1. MgRh on Si (110), with Mg segregated at the interface: ML-r2SCAN with HSE06 band edges (remark: this method failed a lab check) Schottky barrier height for electrons 0.57 eV
2. Zn2In5Cu (No. 139): ML-r2SCAN predicted energy band gap 0.00 eV
3. (111) Mo4S surface (No. 139): ML-PBEsol γ_surf 1.86 J/m^2
4. bcc Co, Ta in dilute solid solution: ML-r2SCAN dissolution energy from the elemental solute -0.34 eV